Values estimated by a neural network for materials that may not exist

[ML-r²SCAN+rVV10] Ge₂CaP₂S₆ (space group C2/c): volume = 23 Å³/atom
[ML-r²SCAN] Ti₂Be₂Fe₂NiAg (space group I4/mmm): volume = 12 Å³/atom
[ML-r²SCAN+rVV10] Y5NbBi3P2S7 (space group P4/mmm): volume = 23 Å³/atom
[ML-r²SCAN] Ta₄NbTi (space group C2/m): volume = 18 Å³/atom
[ML-r²SCAN+U] K₆MnF₈ (space group Fm-3m): volume = 19 Å³/atom
[ML-r²SCAN] Ba₇Ge₃O₂ (space group Cmmm): volume = 31 Å³/atom
[ML-r²SCAN+U] CaCrF₅ (space group P-1): volume = 14 Å³/atom
[ML-r²SCAN] Sr₂NiRu₃Zn₄ (space group P-4m2): volume = 18 Å³/atom
[ML-r²SCAN] FeGeSe (space group P2₁2₁2₁): volume = 16 Å³/atom
[ML-r²SCAN+rVV10] CsGaCl₄ (cesium tetrachlorogallate) (space group Pnna): volume = 31 Å³/atom
[ML-r²SCAN] Li3Mg3Ru3Pt (space group Pc): volume = 15 Å³/atom
[ML-r²SCAN+rVV10] KNi3Se3 (space group R-3): volume = 20 Å³/atom